Surrogate-model predictions

D022 NbGa3 (101)/tetragonal TiAl3 (001) interface by ML-predicted r2SCAN+rVV10 => W_sep 3.14 J m⁻²
cubic NbO (100)/lorándite TlAsS2 (001) interface by ML-predicted r2SCAN+rVV10 (remark: this method failed a lab check: work of separation) => W_sep 1.7 J m⁻²